* Sn$_4$Pt$_4$Sr in I4/m, no. 87: ML-r2SCAN small-sphere absorption in water over the 700–1350 nm range 3.92 μm²/μm³
* Y$_2$Ni$_2$Ca$_5$O$_{12}$ in C2, no. 5: ML-r2SCAN+U and HSE06 highest piezoelectric harvester figure of merit 0.47 GPa
* HfPt$_2$Ca$_4$GeO$_{12}$ in P6$_3$mc, no. 186: ML-r2SCAN+rVV10 density ρ 6.71 g/cc
* YAgGeS$_4$ in P2$_1$, no. 4: ML-r2SCAN+rVV10 and r2SCAN dimensionless Fröhlich coupling strength for electrons 1.74
* LaPdSe2 in R3m: ML-r2SCAN reflectance at 633 nm 26.3 %
* cubic BaO(100) grown on trigonal HfSe$_2$(0001): ML-r2SCAN+rVV10 with HSE06 band edges conduction band offset (film relative to the substrate) 2.27 eV
* FeAlMg in P-1: ML-r2SCAN small-sphere absorption in water over the 700–1350 nm range 4.69 μm²/μm³
* RhZnF$_5$ in P1, no. 1: ML-r2SCAN+U shifted to the HSE06 gap optical anisotropy Δn in the long-wavelength limit 0.086
* BeKP in C2/m, no. 12: ML-r2SCAN+SOC spin-splitting coefficient α for conduction electrons 0.0000 eV Å
* Zn$_3$Ca$_3$Te$_2$O$_{12}$ in P1, no. 1: ML-r2SCAN+rVV10 E-modulus 148 GPa
* V$_8$BaO$_{16}$ in P$\bar{1}$, no. 2: ML-r2SCAN+U magnetic energy difference ΔE = E$_{other}$ − E$_{FM}$ (lowest-energy other order) 2 meV per magnetic atom
* Li$_3$Ru$_2$O$_{10}$Sb$_2$ in P$\bar{1}$, no. 2: ML-r2SCAN+U DOS effective mass m$_d$* of the conduction band 6.8 m₀
* Au$_3$Na$_2$S$_2$I in R$\bar{3}$m, no. 166: ML-r2SCAN estimated minimum direct band gap 2.08 eV
* Zn$_3$NiHf$_4$ in P4/mmm, no. 123: ML-r2SCAN Debye velocity 2.26 km s⁻¹
* BaYZn4 in P6/mmm: ML-r2SCAN characteristic Debye temperature Θ 220 K
* LuHO in F$\bar{4}$3m, no. 216: ML-r2SCAN V/N 11.2 Å³/atom